# ML estimates for known or invented materials

With ML-GW (G0W0 from r²SCAN), we obtain for orthorhombic BaTaVO6 [Pmc2_1, No. 26] an estimated band gap of 4.0 eV.

Calculations on a film of Rh(001) on NiGe(111) with ML-r²SCAN+rVV10 (remark: this method failed a lab check) yield a work of separation of 4.0 J/m².